Estimates, from a fitted model

For each compound: ML-estimated band gap energy [electron-volts]; ML-estimated thermal conductivity κ [W/(m K)]; ML-estimated melting point [kelvins]
Tl0.1Cu1.9NiSnSe4 = 1.06 1.77 935
HoIn2Ga2P5 = 1.59 3.65 1336
CsSb0.7Au0.3Cd3 = 0.54 0.53 802
Ge2CrO5 [P21/c] = 3.00 5.3 1583
InAs4Se8 = 1.43 0.75 736
Na1.85K0.15FeSe2O8 = 2.37 2.59 945
Yb2FeS2Se2 = 1.34 1.71 1565
In0.11B0.89N = 4.29 17.1 1681
Cs2Hg3Br8 = 3.08 0.289 575
ZnHg3(SeBr2)2 = 2.17 0.351 712
RbCu2Cl3 = 4.14 0.372 534
As1.95Ni0.05S3 = 2.26 1.76 610
NiRh2O4 = 1.78 7.5 1713
Na2AgP3Se6 = 2.03 0.74 712
Ba3Gd2(PO4)4 = 6.69 2.07 1707
Sr0.9Ba0.1Te = 3.43 3.10 1962